Crystal & Symmetry & Method & r2SCAN+SOC band gap [eV] \\
\hline
triclinic K$_{3}$Ta$_{3}$O$_{6}$(BO$_{3}$)$_{2}$ & P-1 & ML-r2SCAN with spin–orbit coupling & 3.4 \\
CsSe2S4 & P-1 & ML-r2SCAN with spin–orbit coupling & 1.3 \\